Surrogate-model predictions

When the Ba(110)–wurtzite-structured GaN(10−10) interface is calculated with estimated r2SCAN+rVV10 (remark: this method failed its lab check), the interface separation energy is 1.7 J/m^2.

When ZnF2(100) (P42/mnm) with a Rh(100) (Fm-3m) overlayer is calculated with estimated r2SCAN+rVV10 (remark: this method failed a lab check: work of separation), the work of separation per unit area is 0.75 J/m^2.

When RuGe(100) (P213) with a Ti3InN(100) (Pm-3m) overlayer is calculated with estimated r2SCAN+rVV10 (remark: this method failed a lab check: work of separation), the work of separation per unit area is 3.52 J/m^2.

We ran estimated r2SCAN+rVV10 on Pm-3m TbMg(100) on I4/mmm Sr4As2O(001) (remark: this method failed a lab check: work of separation) and found that its work of separation per unit area is 1.09 J/m^2.

We ran estimated r2SCAN+rVV10 on Fm-3m Mg2Si(111) on Fd-3m Si(100) and found that its work of separation per unit area is 1.3 J/m^2.

When BaCu4S3(010) (Cmcm) with a Ca2Ge(011) (Pnma) overlayer is calculated with estimated r2SCAN+rVV10, the work of separation per unit area is 1.09 J/m^2.

When RbSmS2(10-14) (R-3m) with a Mg(10-10) (P63/mmc) overlayer is calculated with estimated r2SCAN+rVV10 (remark: this method failed a lab check: work of separation), the work of separation per unit area is 0.73 J/m^2.

We ran estimated r2SCAN+rVV10 on the Zn(0001)–antifluorite-structured Na2O(110) interface (remark: this method failed a lab check: a work of adhesion's change between two substrates) and found that its interface separation energy is 1.12 J/m^2.

We ran estimated r2SCAN+rVV10 on SrPd2(111) (Fd-3m) with a Ta2Si(112) (I4/mcm) overlayer and found that its work of separation per unit area is 2.68 J/m^2.

When SbI3(0001) (R-3) with a Li3P(0001) (P63/mmc) overlayer is calculated with estimated r2SCAN+rVV10, the work of separation per unit area is 0.46 J/m^2.

When Mo2B(001) (I4/mcm) with a BaMoO3(100) (Pm-3m) overlayer is calculated with estimated r2SCAN+rVV10, the work of separation per unit area is 4.43 J/m^2.

We ran estimated r2SCAN+rVV10 on BaPd(010) (Cmcm) with a HoTl(111) (Pm-3m) overlayer and found that its work of separation per unit area is 1.34 J/m^2.

We ran estimated r2SCAN+rVV10 on Sr3GeO(010) (Pnma) with a LiCl(100) (Fm-3m) overlayer and found that its work of separation per unit area is 0.69 J/m^2.

We ran estimated r2SCAN+rVV10 on K(110) on CaMoO4(112) (scheelite structure) (remark: this method failed a lab check: a work of adhesion's change between two substrates) and found that its interface separation energy is 0.68 J/m^2.

We ran estimated r2SCAN+rVV10 on P63/mmc Sr(10-11) on Im-3m Li(111) and found that its work of separation per unit area is 0.8 J/m^2.

When Pnma TiSi(210) on C2/m NbSb2(10-1) is calculated with estimated r2SCAN+rVV10, the work of separation per unit area is 1.39 J/m^2.